Estimates, from a fitted model

Columns: ML-estimated Debye temperature θ_D [K]; ML-estimated thermal conductivity [W/(m K)]; ML-estimated formation enthalpy [eV atom⁻¹]; ML-estimated average volume per atom [Å^3]; ML-estimated Hill shear modulus [GPa]
GdAsPt = 235 8 -1.26 20.3 47
W3Sb = 274 16 0.24 16.63 90
cubic Al1.01Co0.4208Zn0.0742Ni0.495 (Pm-3m) = 559 56 -0.57 12.24 90
AgFe2NdTe3Se = 179 0.9 -0.67 24.9 20
Fe2AgAs2 = 266 3.8 -0.09 15.52 40
AlNaS2 = 315 3.2 -1.47 22.0 15
NiRbSi3O10N = 430 2.3 -2.25 13.98 30
ZnCu3N = 296 13 0.05 11.70 48
orthorhombic NiCaF4 (Cmc21) = 450 3.1 -3.20 12.41 38
LaNi2SbGe = 297 17 -0.74 18.52 45
CoP4H24C6S2O16 = 354 1.4 -1.02 9.48 12
Ba2CuTe0.53W0.47O6 = 352 1.9 -2.32 13.68 53
ZnErSi = 352 14 -0.66 19.20 60
Fe2CaS2O = 325 2.3 -1.45 17.45 31
TbYb = 127 9 -0.04 37.4 13
Sn2Ni3GaCdSm = 280 21 -0.45 18.08 45
CrCeSi3 = 370 3.9 -0.57 16.92 71
EuMgZrSi3B2 = 449 11 -0.58 15.95 76
monoclinic NaCrH4Te5N2O6 (P21/c) = 210 1.3 -0.82 16.88 12
O2Ni = 472 61 -0.77 9.76 55
Co3N = 429 6.7 0.03 9.86 78
CaSiP = 432 13 -0.80 22.1 39
NaLi2VO4 = 509 3.0 -2.44 11.56 30
Sn9V3Ca = 262 2.9 -0.18 21.8 45
P4/mmm Si2SnP4Rh = 401 5.2 -0.36 18.21 55
Mn0.13Ni0.87 = 453 90 -0.10 11.25 80
SrCu2Sb0.82As1.18 = 232 13 -0.56 20.5 25
Au3Ga3K = 186 20 -0.33 20.6 21
MgSnAs2 = 265 5.6 -0.37 27.1 24
Co2Ba = 169 8 0.14 20.5 16
IrHfC2 = 405 19 -0.40 11.45 130
EuOF = 358 4.6 -3.81 13.79 56